Estimates for ideal, clean interfaces

Pm-3m potassium zinc fluoride (110) covered by P2_1/m zirconium tritelluride (001) by ML-estimated r2SCAN+rVV10 (remark: this method failed a lab check: work of separation) → work of separation 0.3 J/m²
I4/mmm Y2BiO2(101) on Fd-3m LaNi2(100) by ML-estimated r2SCAN+rVV10 → work of separation 2.14 J/m²